ML-r2SCAN+rVV10 gives a (100)-oriented surface of AgZn₂InS₄ in I-4 (from the bulk band edges) a valence band maximum below the vacuum level of 6.35 eV.
ML-HSE06 predicts that the (011) surface of ZnSi2O5 in P-1 (from the bulk band edges) has a valence band maximum below the vacuum level of 9.13 eV.
ML-HSE06 gives a (011)-oriented surface of CaZn₂F₆ in P-1 (from the bulk band edges) a valence band maximum below the vacuum level of 9.72 eV.
ML-r²SCAN predicts that the (11-24) surface of WSi2P4 in P63/mmc (from the bulk band edges) has a valence band maximum below the vacuum level of 5.28 eV.